Estimates from a network trained on simulations for possibly hypothetical materials.

β-silicon nitride-type Si$_{3}$N$_{4}$(10−10)–Pb(111) interface
functional: ML-r²SCAN+rVV10 with HSE06 band edges
Schottky barrier to the conduction band: 3.60 eV

baddeleyite-type ZrO$_{2}$(−111)–AgMg(110) interface
functional: ML-r²SCAN+rVV10 with HSE06 band edges
Schottky barrier to the conduction band: 0.99 eV

Na$_{2}$O(110)–CuAu(101) interface
functional: ML-r²SCAN+rVV10 with HSE06 band edges
Schottky barrier to the conduction band: 1.22 eV

AgMg(110) on LiCl(110) (rock salt structure)
functional: ML-r²SCAN+rVV10 with HSE06 band edges
Schottky barrier to the conduction band: 3.25 eV

ZnTiO$_{3}$(0001)–CuPd(110) interface
functional: ML-r²SCAN+rVV10 with HSE06 band edges
Schottky barrier to the conduction band: 2.31 eV

Nb(110) on SrMoO4(001) (scheelite structure)
functional: ML-r²SCAN+rVV10 with HSE06 band edges
Schottky barrier to the conduction band: 0.68 eV

CaTiO$_{3}$(001)–Pd(111) interface
functional: ML-r²SCAN+rVV10 with HSE06 band edges
Schottky barrier to the conduction band: 0.75 eV

Pt(111) on ThO2(110) (fluorite structure)
functional: ML-r²SCAN+rVV10 with HSE06 band edges
Schottky barrier to the conduction band: 3.98 eV

Ni(111) on Y2Si2O7(111) (thortveitite structure)
functional: ML-r²SCAN+rVV10 with HSE06 band edges
Schottky barrier to the conduction band: 2.54 eV

MgWO$_{4}$(−111)–W(110) interface
functional: ML-r²SCAN+rVV10 with HSE06 band edges
Schottky barrier to the conduction band: 0.84 eV

Zr-terminated SrZrO$_{3}$(010)–Sb(0001) interface
functional: ML-r²SCAN+rVV10 with HSE06 band edges
Schottky barrier to the conduction band: 2.88 eV

MgCO$_{3}$(10−14)–Al$_{3}$Sc(111) interface
functional: ML-r²SCAN+rVV10 with HSE06 band edges
Schottky barrier to the conduction band: 2.23 eV